formula; theory; interfacial energy [J/m^2]
Mo2C–CdTe(001) interface; ML-DFT-r2SCAN; 1.67
Zr2Si–Ga2AsSb(001) interface; ML-DFT-r2SCAN; 0.20
ScGa on InAlAs2(110); ML-DFT-r2SCAN; -0.38
Nb2Se–AlGaN2(000-1) interface; ML-DFT-r2SCAN; 0.78
Nb3Ir–β-Ga2O3(100) interface; ML-DFT-r2SCAN; -0.26
Pt2Ga3–Si(110) interface; ML-DFT-r2SCAN; 0.55
WNi4–GaP(100) interface; ML-DFT-r2SCAN; 0.43
Cu3Se2–α-Ga2O3(0001) interface; ML-DFT-r2SCAN; 1.13
TiSe–AlN(0001) interface; ML-DFT-r2SCAN; 1.67
Zr3Si2 on GaN(0001); ML-DFT-r2SCAN; 0.04
IrGe–α-Ga2O3(0001) interface; ML-DFT-r2SCAN; 1.47
NiB–O-terminated diamond(110) interface; ML-DFT-r2SCAN; -0.76
Pt2Si on AlGaN2(0001); ML-DFT-r2SCAN; 1.39
ZrIr3 on InGaP2(110); ML-DFT-r2SCAN; 0.26
Ni3Ge–diamond(100) interface; ML-DFT-r2SCAN; 3.78
IrSi on AlP(001); ML-DFT-r2SCAN; 1.38